Estimates from a network trained on simulations for possibly hypothetical materials (not first-principles results).

compound	symmetry	theory	remark	result
orthorhombic HfGeTe4 (010) on orthorhombic tantalum(V) nitride (001)	-	ML-r²SCAN+rVV10	this method failed a lab check	work of separation 0.45 J m⁻²
MgSrHf2O6	R3, No. 146	ML-r²SCAN+U	-	estimated energy band gap 5.39 eV
Zr4In3Hg2Te8Se3	Fmm2, No. 42	ML-r²SCAN+rVV10	-	formation energy per atom -0.80 eV/atom
amorphous Te-S-Ni (23 at.% S and 20 at.% Ni, balance Te)	-	ML-r²SCAN+rVV10	a learned potential made the glass	dens. 5.17 g/cm³